- Mn₂H₇C₁₄O₉ (P2₁/c): ML-r2SCAN+rVV10 estimated band-gap energy 1.60 eV
- La₁₂Al₅Cu₂Au₅ (Pmmm): ML-r²SCAN estimated band-gap energy 0.00 eV
- BaMgCrO₅ (C2/m): ML-r²SCAN estimated band-gap energy 1.80 eV
- YCo₂P₃ (Cmcm): ML-r²SCAN estimated band-gap energy 0.00 eV
- Cs2RbNb3Se6 (P63/mmc): ML-r2SCAN+rVV10 estimated band-gap energy 0.63 eV
- Sr₂BiBr (I4₁/amd): ML-r2SCAN+rVV10 estimated band-gap energy 1.08 eV
- Y6B2TeO15 (P21212): ML-r2SCANh estimated band-gap energy 4.84 eV
- Pd₆AuBi₂ (P3̄m1): ML-r²SCAN estimated band-gap energy 0.00 eV
- CsTaO₃ (P6₃/mmc): ML-r²SCAN estimated band-gap energy 3.20 eV
- RbNpV₂O₈ (C2/m): ML-r2SCAN+U estimated band-gap energy 1.40 eV
- Li₂Se₃ (Cmc2₁): ML-r²SCAN estimated band-gap energy 0.92 eV
- RbPrSnTeSe₂ (P3m1): ML-r2SCAN+rVV10 (remark: 4f levels left out) estimated band-gap energy 1.32 eV